Every entry in this file is a machine-learned estimate of what the listed functional would return, not a calculated or measured result. Some random noise has been added.

We consider the Ag(111)/wolframite-type InTaO4(010) boundary decorated with H at an areal density of 13.4 nm^-2 (remark: this method failed a lab check: a work of adhesion's change between two substrates), for which the ML-predicted r2SCAN+rVV10 relaxed work of adhesion is 0.9 J/m².
Checked the ML-predicted r2SCAN interface segregation energy for the amorphous Lu0.8Ti0.2O1.6/Si(001) interface with Ta at an interstitial site (remark: an idealized interface; a learned potential made the glass) and got 0.5 eV.
In this work, the dopant segregation energy (best interface site relative to the semiconductor interior, negative if the interface is preferred) for a substitutional Be atom at the interface between La5Si3 (relaxed from COD 1531377) and Si(001) (remark: an idealized interface) at the ML-predicted r2SCAN level is -1.8 eV.
With the ML-predicted r2SCAN functional, the relaxed separation energy per unit area for the interface between Ta(110) and rock salt-type ZrN(001) containing 5.7 atoms of F per square nanometre (remark: not checked against measurements) works out to 1.07 J/m².
We consider an extra Zr atom between lattice sites immediately neighbouring the S_Ge substitutional defect in Ge (Fd-3m), for which the ML-predicted HSE06 binding energy (cost of moving the two defects far apart, all species neutral) is about 1.73 eV.
Note that the ML-predicted HSE06 neutral binding energy (referenced to the two isolated neutral defects, positive if pairing is favoured) for the first-neighbour pair formed by an extra Li atom between lattice sites and the Be-on-La substitution in rhombohedral LaAlO3 is about 6.3 eV.
Within the ML-predicted HSE06 approximation, the neutral binding energy (referenced to the two isolated neutral defects, positive if pairing is favoured) for crystalline InGaZnO4, with Ga and Zn ordered in rows with the P-on-In substitution sitting right next to Mn substituting for Ga takes the value 0.5 eV.
What does ML-predicted HSE06 give for the binding energy (neutral pair relative to its separate neutral parts, positive if bound) of substitutional W in the first coordination shell of the S_Si substitutional defect in silicon? 1.67 eV.
With ML-predicted r2SCAN, the best-site segregation energy (interface minus semiconductor interior) for the F_i defect at the Ge(001) face beneath a layer of Er3Si5 (remark: an idealized interface) is -3.11 eV.
The predicted pairing energy (isolated neutral defects minus neutral pair, positive if bound) for C (Fd-3m) containing a single B interstitial and interstitial Pd as nearest neighbours, using ML-predicted HSE06, is about 4.60 eV.
With ML-predicted r2SCAN+rVV10, the relaxed work of separation for a layer of Pt(111) on a substrate of MgGa2O4(001) (spinel structure) with a sheet density of 1.2e15 Ti atoms per cm² sandwiched between them (remark: this method failed a lab check: a work of adhesion's change between two substrates) is about 2.3 J/m².
Applied to a layer of Cu(111) on a substrate of TaN(11-20) (ε-TaN structure) with 7.7e14 atoms/cm² of S sandwiched between them (remark: not checked against measurements), ML-predicted r2SCAN gives the work of separation after relaxation as 0.2 J/m².
